Predictions of a model fitted to DFT (not simulated directly):

Q: What does ML-r²SCAN+rVV10 with HSE06 band edges give for a Pm-3m Pd<sub>3</sub>Sn(110)/C2/m ZnV<sub>2</sub>O<sub>6</sub>(001) stack (remark: this method failed a lab check)?
A: The n-type barrier height is 0.87 eV.

Q: What does ML-r²SCAN+rVV10 with HSE06 band edges give for a Fm-3m NbN(100)/Pmc2<sub>1</sub> ScAlN<sub>2</sub>(100) [wurtzite (11-20)] stack (remark: this method failed a lab check)?
A: The n-type barrier height is 1.73 eV.

Task: estimate the ML-r²SCAN+rVV10 with HSE06 band edges result for an Im-3m W(110)/F-43m ZnSe(110) stack (remark: this method failed a lab check).
Answer: n-type barrier height 0.21 eV

Task: estimate the ML-r²SCAN+rVV10 with HSE06 band edges result for a P6<sub>3</sub>/mmc PtSb(10-10)/I4<sub>1</sub>/a CaMoO<sub>4</sub>(112) stack (remark: this method failed a lab check).
Answer: n-type barrier height 1.06 eV

Q: What does ML-r²SCAN+rVV10 with HSE06 band edges give for a Pm-3m HoHg(100)/Pnma YCuS<sub>2</sub>(100) stack (remark: this method failed a lab check; 4f levels left out)?
A: The n-type barrier height is 0.48 eV.

Task: estimate the ML-r²SCAN+rVV10 with HSE06 band edges result for an I4/mmm Pt<sub>2</sub>Si(100)/P4/nmm LaSF(001) stack (remark: this method failed a lab check).
Answer: n-type barrier height -0.05 eV

Task: estimate the ML-r²SCAN+rVV10 with HSE06 band edges result for a Fm-3m Au(111)/Ima2 Ca<sub>2</sub>Ga<sub>2</sub>O<sub>5</sub>(010) stack, lattice match 2 (remark: this method failed a lab check).
Answer: n-type barrier height 1.77 eV

Q: What does ML-r²SCAN+rVV10 with HSE06 band edges give for a P-62m Pd<sub>2</sub>Si(10-10)/Pm-3m TlBr(100) stack (remark: this method failed a lab check)?
A: The n-type barrier height is 0.52 eV.

Q: What does ML-r²SCAN+rVV10 with HSE06 band edges give for an I4/mcm Ta<sub>2</sub>B(001)/Pnma Mg<sub>2</sub>SiO<sub>4</sub>(010) stack (remark: this method failed a lab check)?
A: The n-type barrier height is 2.01 eV.

Task: estimate the ML-r²SCAN+rVV10 with HSE06 band edges result for a P6<sub>3</sub>/mcm Ti<sub>5</sub>Si<sub>3</sub>(10-10)/Fddd Sc<sub>2</sub>Se<sub>3</sub>(111) stack (remark: this method failed a lab check).
Answer: n-type barrier height 0.13 eV

Task: estimate the ML-r²SCAN+rVV10 with HSE06 band edges result for a Pm-3m YMg(110)/I4<sub>1</sub>/amd HfSiO<sub>4</sub>(101) stack, lattice match 3 (remark: this method failed a lab check).
Answer: n-type barrier height 2.22 eV

Task: estimate the ML-r²SCAN+rVV10 with HSE06 band edges result for Fd-3m NdMg2(100) on R-3c AlF3(10-14) (remark: this method failed a lab check; 4f levels left out).
Answer: n-type barrier height 2.38 eV

Q: What does ML-r²SCAN+rVV10 with HSE06 band edges give for a Pm-3m ScPt(110)/R-3c LaAlO<sub>3</sub>(10-14) stack (remark: this method failed a lab check)?
A: The n-type barrier height is 1.16 eV.

Task: estimate the ML-r²SCAN+rVV10 with HSE06 band edges result for an Im-3m Ta(100)/Ia-3 La<sub>2</sub>O<sub>3</sub>(110) stack (remark: this method failed a lab check).
Answer: n-type barrier height 0.77 eV

Task: estimate the ML-r²SCAN+rVV10 with HSE06 band edges result for P4/mmm CoPt(100) on Fd-3m Lu2Sn2O7(110) (remark: this method failed a lab check).
Answer: n-type barrier height 1.25 eV

Task: estimate the ML-r²SCAN+rVV10 with HSE06 band edges result for a Fm-3m HfN(100)/Fm-3m MgO(100) stack, lattice match 2 (remark: this method failed a lab check).
Answer: n-type barrier height 1.72 eV

Q: What does ML-r²SCAN+rVV10 with HSE06 band edges give for a P6<sub>3</sub>/mmc C(0001)/R-3c Sc<sub>2</sub>O<sub>3</sub>(0001) stack (remark: this method failed a lab check)?
A: The n-type barrier height is 4.63 eV.

Q: What does ML-r²SCAN+rVV10 with HSE06 band edges give for a P6/mmm YGa<sub>2</sub>(0001)/P6<sub>3</sub>mc GaN(10-10) stack (remark: this method failed a lab check)?
A: The n-type barrier height is 0.93 eV.

Task: estimate the ML-r²SCAN+rVV10 with HSE06 band edges result for a P6<sub>3</sub>/mmc Ru(10-11)/I-42d CuGaTe<sub>2</sub>(103) stack (remark: this method failed a lab check).
Answer: n-type barrier height 0.83 eV

Q: What does ML-r²SCAN+rVV10 with HSE06 band edges give for a Fm-3m Ir(100)/Aem2 Bi<sub>2</sub>TeO<sub>5</sub>(100) stack (remark: this method failed a lab check)?
A: The n-type barrier height is 1.45 eV.

Q: What does ML-r²SCAN+rVV10 with HSE06 band edges give for a P4/mbm Mo<sub>3</sub>B<sub>2</sub>(100)/Fm-3m HgF<sub>2</sub>(100) stack (remark: this method failed a lab check)?
A: The n-type barrier height is -0.03 eV.

Q: What does ML-r²SCAN+rVV10 with HSE06 band edges give for a Pm-3m NdZn(110)/R3m InSe(0001) stack (remark: this method failed a lab check; 4f levels left out)?
A: The n-type barrier height is 0.54 eV.

Task: estimate the ML-r²SCAN+rVV10 with HSE06 band edges result for Fddd TiSi2(001) on Pmc21 InGaN2(100) [wurtzite (11-20)] (remark: this method failed a lab check).
Answer: n-type barrier height -0.20 eV

Q: What does ML-r²SCAN+rVV10 with HSE06 band edges give for a Pm-3m TiIr<sub>3</sub>(110)/Fm-3m KBr(100) stack, lattice match 2 (remark: this method failed a lab check)?
A: The n-type barrier height is 1.78 eV.